Neural-network predictions for known or invented materials

[ML-r2SCAN+rVV10] Sr3SnSe4 (102) [No. 47]: surface energy = 0.47 J/m2
[ML-r2SCAN+rVV10 with HSE06 band edges] V(110) on ZrSiO4(101) (zircon structure): electron barrier = 1.88 eV
[ML-HSE06] amorphous Te0.78Sb0.1Si0.08As0.04 (remark: a learned potential made the glass): estimated gap without tail states = 1.25 eV
[ML-r2SCAN, quasi-harmonic to first order] Zn2Fe2O5 [No. 160]: mean linear thermal expansion at 300 K by r2SCAN = 6.4 10⁻⁶/K
[ML-r2SCAN with HSE06 band edges] TiSb2 on a N-terminated diamond (110) substrate (remark: this method failed a lab check): electron barrier = 2.48 eV
[ML-r2SCAN+U+rVV10] Rb2MnPdBr6 [No. 148]: energy of formation = -1.29 eV/atom
[ML-r2SCAN+rVV10] MgAg2SnS3O [No. 2] (remark: without LO-TO splitting): top optical phonon = 588 cm-1
[an ML model of a dielectric-dependent hybrid + spin-orbit coupling] BaGe0.75Hf0.25O3/YLu0.75Ga0.25O3 heterostructure, coherently strained to (001)-oriented La0.5Bi0.5LuO3 (remark: this method failed a lab check): electron barrier from the first layer into the second = 2.91 eV